Estimates only: a machine-learned model predicted what each named method would give, and no value below is a calculation or measurement. Some random noise has been added.

Based on ML-predicted HSE06, the complex binding energy (sum of the two neutral formation energies minus that of the neutral pair) for Ga2O3 (C2/m) containing Co substituting for Ga and the Ni_i defect as nearest neighbours is estimated at about 0.1 eV.
In ML-predicted r2SCAN, the interfacial segregation energy (energy at the preferred interface site, taking the semiconductor interior as zero) associated with an interstitial Mn atom at the junction of amorphous Al2Mg2O5 and Si(001) (remark: an idealized interface; a learned potential made the glass) is -0.33 eV.
System: Se on the Si sublattice in the interfacial region of Pb/Si(110) (remark: an idealized interface); functional: ML-predicted r2SCAN; segregation energy (dopant energy at the best interface site minus that inside the semiconductor): -2.1 eV.
We report the ML-predicted r2SCAN interfacial segregation energy (energy at the preferred interface site, taking the semiconductor interior as zero) for the C_Ge substitutional defect where TiSi2 (C54) meets Ge(111) (remark: an idealized interface) as about -1.97 eV.
Based on ML-predicted r2SCAN, the segregation energy (minimum dopant energy over interface sites minus its energy within the semiconductor) for Fe at an interstitial site at the interface that Ge(111) forms with TaSi2 (remark: an idealized interface) is estimated at -3.0 eV.
At the ML-predicted r2SCAN level, the bulk-to-interface transfer energy (dopant energy at the best interface site minus that in the semiconductor) for the LaTe/SiGe(001) heterointerface hosting a substitutional Se atom (remark: an idealized interface) is -1.51 eV.
Turning to Pd(111) on rutile-type OsO2(110) with Cl at 0.70 monolayer coverage trapped beneath the film (remark: this method has passed no lab check, and failed one on pairs that react), the ML-predicted r2SCAN+rVV10 interfacial work of separation (both surfaces relaxed, impurity retained by the one that binds it more strongly) amounts to 2.12 J/m2.
Applied to Re(0001) in contact with MoC(10-10) (tungsten carbide structure) across an interface containing F at an areal density of 12.2 nm^-2 (remark: not checked against measurements), ML-predicted r2SCAN gives the impurity-modified work of separation as about 0.08 J/m2.
We consider the Ag(001)/Ti-ended 211 MAX-type Ti2SC(0001) boundary decorated with P at 3/4 monolayer coverage (remark: not checked against measurements), for which the ML-predicted r2SCAN work of adhesion (energy per area to part the interface into relaxed surfaces, leaving the impurity where the energy is lower) is 1.1 J/m2.
For the interface between Cr(110) and MgO(110) (rock salt structure) containing H impurities at 8.0e14 cm⁻² (remark: not checked against measurements), the work of separation (relaxed, with the impurity staying on whichever surface gives the lower energy) expected from ML-predicted r2SCAN is 1.5 J/m2.
The ML-predicted r2SCAN prediction for the segregation energy (minimum dopant energy over interface sites minus its energy within the semiconductor) of the O interstitial at the Ni2In3/Si(001) interface (remark: an idealized interface) is -0.53 eV.
In ML-predicted HSE06, the binding energy (neutral pair relative to its separate neutral parts, positive if bound) associated with Bi occupying one Se site directly beside Si on the Se sublattice in bulk 2H-WSe2 is about -0.18 eV.
Going by ML-predicted HSE06, the interstitial detachment energy (cost of moving the added interstitial far from the cluster, all species neutral) for the complex formed when the C interstitial joins a complex of one vacancy and four Mg on adjoining lattice sites in Si should be 1.9 eV.
Going by ML-predicted r2SCAN, the relaxed adhesion energy (work per area to split the interface, minimized over which surface keeps the impurity) for the In(101)/Al-ended V2AlC(0001) (211 MAX structure) interface with Cl at a coverage of 0.43 ML (remark: not checked against measurements) should be about 0.45 J/m2.
For Cr at an interstitial site at the interface between Ir2Si and Si(111) (remark: an idealized interface), we find the ML-predicted r2SCAN segregation energy (dopant energy at the best interface site minus that inside the semiconductor) to be -1.7 eV.
